Formula, Symmetry, Case, Method, Remark, Result
"Mg27C49N24 glass (at.%, mass density 2.909 g cm⁻³)", -, -, ML-r2SCAN+rVV10, a learned potential made the glass, elastic modulus 296 GPa
monolayer arsenene in contact with Hf(0001), -, -, ML-r2SCAN+rVV10 with HSE06 band edges, this method failed a lab check, ΦBn 1.07 eV
Ru(0001) on top of BAs(110), -, -, ML-r2SCAN+rVV10 with HSE06 band edges, this method failed a lab check, ΦBn 1.21 eV
gallium hafnium oxide (Ga2HfO5), "Pnnm, No. 58", (110) surface plane, an ML model of the study of adsorption in HSE06 (starting from r2SCAN's structures), -, energy of adsorption of H2O from the Heyd–Scuseria–Ernzerhof (HSE06) functional -0.77 eV
Ge14As13Te63Se10 glass (at.%), -, -, ML-r2SCAN+rVV10, a learned potential made the glass, ΔE_form 0.06 eV atom⁻¹
iron copper oxide (Fe8Cu9O17), "C2/c, No. 15", -, ML-r²SCAN, without LO-TO splitting, ω_max(Γ) 694 1/cm
(SiO2)0.68(SnO2)0.305(Ga2O3)0.015 glass, -, -, ML-r2SCAN+rVV10, a learned potential made the glass, elastic modulus 70 GPa
Lu(SeO3)F, P21/m, "neutral O vacancy, O-rich", ML-r²SCAN, -, formation energy 2.98 eV
NdSeF, "P4/nmm, No. 129", "(101) surface plane, from the bulk band edges", ML-HSE, 4f levels left out, ionization potential (IP) 6.09 eV
Pt2GeVS2, P21, (001) surface, an ML model of the study of adsorption in HSE06 (starting from r2SCAN's structures), -, S adsorption energy (HSE06) 0.22 eV
Ta(110) on Ti-ended CaTiO3(010) (orthorhombic perovskite structure), -, -, ML-r2SCAN+rVV10 with HSE06 band edges, -, ΦBn 0.28 eV
P4/nmm WO3(001) on P-4m2 Ga2AsP(100) [zincblende (110)], -, -, ML-r2SCAN+rVV10 with HSE06 band edges, -, valence band step from the substrate to the film -2.41 eV